Crystal  Symmetry  System  Method  Remark  Result
tantalum-germanium-antimony-sulfur glass (44 at.% Ta, 9 at.% Ge, 20 at.% Sb and 27 at.% S)  -  -  ML-r²SCAN  a learned potential made the glass  static relative permittivity ε$_{r}$ 21.1
germanium-silicon-antimony-sulfur glass (7 at.% Ge, 25 at.% Si, 7 at.% Sb and 61 at.% S)  -  -  ML-r2SCAN+D3  a learned potential made the glass  energy of formation -0.49 eV/atom
potassium hexafluoropalladate(IV) (K$_{2}$PdF$_{6}$)  P6$_{3}$mc, No. 186  at T = 300 K  ML-r²SCAN  -  κ$_{L}$ (isotopically pure) 0.79 W/m-K
ScNi2AgPt14Rh6  P4/mmm  -  ML-r²SCAN  -  Drude plasma energy ħΩ_p 4.70 eV
strontium magnesium molybdate (Sr$_{2}$MgMoO$_{6}$)  Pmmn, No. 59  -  ML-r2SCANh  -  clamped-ion dielectric permittivity ε(∞) 4.15
(001)-oriented monoclinic Tl2Pb3UTe6 surface  #12  -  ML-r2SCAN+rVV10  -  E$_{surf}$ 0.35 J/m²
InMoO$_{4}$F  C2/m, No. 12  -  ML-r²SCAN  -  clamped-ion dielectric permittivity ε(∞) 2.90
Bi$_{2}$RaFeO$_{6}$  R3, No. 146  -  ML-r2SCAN+U  -  electron effective mass m* 2.64 mₑ
K$_{4}$BaSb$_{2}$  R$\bar{3}$m, No. 166  -  ML-r2SCAN+rVV10  -  static dielectric constant 12.5
lanthanum tantalate (LaTaO$_{4}$)  P2$_{1}$/c, No. 14  Sm$_{\mathrm{La}}$ center, at the allowed chemical potentials that minimize its formation energy  ML-r2SCAN with HSE06 band edges  further charges may be stable  E$_{form}$ (E$_{F}$ at midgap) 0.12 eV
RhSnSbO$_{6}$  P4$_{2}$nm, No. 102  -  ML-r²SCAN  -  shear modulus μ 99 GPa
RuAl (110)–In$_{2}$O$_{3}$ (110) (bixbyite type) interface  -  -  ML-r2SCAN+rVV10 with HSE06 band edges  -  electron barrier height -0.36 eV